Estimates from a network trained on simulations for materials that may not exist (not first-principles results):

[ML-r²SCAN] Ca3MnO (Pm-3m): bare plasma frequency ω_pl = 2.84 eV
[ML-r²SCAN] Sc2SiSn (Immm): bare plasma frequency ω_pl = 4.04 eV
[ML-r²SCAN] Mn2Ta2Y (I4/mmm): bare plasma frequency ω_pl = 3.58 eV
[ML-r²SCAN] Al4Ir7La4Ni2Ta7 (P3m1): bare plasma frequency ω_pl = 1.84 eV